{"formula": "a-ZrO2 with a crystalline Cr3PdN4 overlayer", "xc": "ML-DFT (r2SCAN)", "remark": "a learned potential made the glass", "work of adhesion Wad for rigid separation [J m-2]": 1.9}
{"formula": "Sn(100) on Si-ended La2SiO5(010) (X1 oxyorthosilicate structure)", "xc": "ML-r2SCAN+rVV10", "remark": "this method failed a lab check", "interface separation energy [J m-2]": 0.5}
{"formula": "Ni2MoIO6", "sg": "P212121", "xc": "ML-r2SCAN+U", "shear modulus G [GPa]": 36}
{"formula": "Al0.0625In0.9375As/Al0.1875In0.8125P heterostructure, (001) orientation, at the in-plane lattice constant of Al0.3125Ga0.6875As", "xc": "ML-HSE06+SOC", "remark": "this method failed a lab check", "conduction band offset ΔEc (positive if lower in In0.9375Al0.0625As) [eV]": 0.7}
{"formula": "BaWF6", "sg": "C2/m", "xc": "ML-r2SCAN+U", "enthalpy of formation [eV/atom]": -3.3}
{"formula": "a-SiO2 with a Hf3Sc overlayer", "xc": "ML-DFT (r2SCAN)", "remark": "a learned potential made the glass; this method failed a lab check", "effective metal work function [eV]": 3.5}
{"formula": "TlAg3ZrTe4", "sg": "P-43m", "xc": "ML-r2SCAN+rVV10", "effective mass of a hole (m*h) [m₀]": 0.7}
{"formula": "melt-quenched amorphous Nb0.59Ti0.25Ge0.16O2.295", "xc": "ML-r2SCAN+rVV10", "remark": "a learned potential made the glass", "mass per unit volume [g/cm3]": 4.1}
{"formula": "Al(001) coating on Zr-terminated SrZrO3(010) (orthorhombic perovskite structure)", "xc": "ML-r2SCAN+rVV10 with HSE06 band edges", "electron barrier height [eV]": 1.3}
{"formula": "TmAgW2O8 (100) surface", "sg": "P4/nnc", "xc": "ML-DFT (r2SCAN)", "remark": "4f levels left out", "VBM depth below vacuum [eV]": 7.1}
{"formula": "Pa3Ru7Si4 (131) surface", "sg": "C2/m", "xc": "ML-DFT (r2SCAN)", "surface energy per unit area [J m-2]": 1.9}
{"formula": "SrBi2O4", "sg": "C2/m", "case": "interstitial Sr", "xc": "ML-hybrid DFT (HSE06)", "remark": "further charges may be stable", "charge-state transition level (0/1+) referenced to the VBM [eV]": 3.5}
{"formula": "WSb", "sg": "P3m1", "xc": "ML-DFT (r2SCAN)", "Drude plasma frequency [eV]": 3.9}
{"formula": "SrBi4O9", "sg": "P2/c", "xc": "ML-r2SCAN+rVV10", "κL (avg., isotopically pure, 300 K, r2SCAN-BTE) [W/m-K]": 1.6}
{"formula": "Re on Ga2AsP(110)", "xc": "ML-DFT (r2SCAN)", "interfacial energy per unit area (γ_int) [J m-2]": 1.4}
{"formula": "PtSiO4", "sg": "P-3", "case": "interstitial Si, in the growth that favours it most", "xc": "ML-r2SCAN with HSE06 band edges", "remark": "further charges may be stable", "formation energy ΔEf with the Fermi level at the center of the bandgap [eV]": 6.8}
{"formula": "Na2Cu2MgZnTe4", "sg": "Pm", "case": "interstitial H atom", "xc": "an ML model of the study of a defect (r2SCAN, against HSE06's band edges)", "remark": "further charges may be stable", "defect formation energy for a midgap Fermi level, minimized over the allowed atomic chemical potentials [eV]": 1.2}
{"formula": "Rb2LaNpSe4", "sg": "P2/m", "xc": "ML-r2SCAN+rVV10", "CBM effective mass [m₀]": 0.6}
{"formula": "CaRh6Sb4", "sg": "P6/mmm", "xc": "ML-r2SCAN, quasi-harmonic to first order", "mean linear thermal expansion coefficient at 300 K from r2SCAN [×10⁻⁶ K⁻¹]": 11}
{"formula": "Rb2CdP2O7", "sg": "P21/c", "case": "Cd_Rb–Rb_Cd double antisite, charge: 0", "xc": "ML-DFT (r2SCAN)", "formation energy of a pair of neighbouring anti-site defects [eV]": 1.9}
{"formula": "Sb2OTe2", "sg": "R-3m", "xc": "ML-r2SCAN+rVV10", "effective mass of a hole (m*h) [m₀]": 0.24}
{"formula": "Mn7GaN2", "sg": "P4/mmm", "case": "(001) surface", "xc": "ML-RPBE", "RPBE adsorption energy of N [eV]": -0.7}
{"formula": "Na2MnS2", "sg": "Ibam", "xc": "ML-r2SCAN+rVV10", "CBM effective mass [m₀]": 0.6}
{"formula": "V5Se4", "sg": "I4/m", "xc": "ML-DFT (r2SCAN)", "Drude plasma frequency [eV]": 1.4}